Rough figures, taken from calculations and perturbed at random

compound, symmetry, case, functional, remark, result
ZB GaAs, -, Ga_As-Te_As pair, approximate HSE06, -, thermodynamic 0/-1 level above the valence band 0.55 eV
4H-SiC, -, B at a site normally held by C paired with a single B atom replacing C at nearest-neighbour distance, approximate HSE06, B_C–B_C(+4) may not be converged; at or just beyond a band edge in HSE06, +4/+1 level relative to the VBM 0.42 eV
monoclinic HfO2, -, interstitial Cu, approximate HSE06, -, location of ε(+2/+1) above the valence band edge 2.82 eV
diamond cubic Si, Fd-3m, "nearest-neighbor pair of an extra, interstitial nickel atom and gallium in place of one silicon atom", approximate HSE06, at or just beyond a band edge in HSE06, +1/0 level relative to the VBM -0.21 eV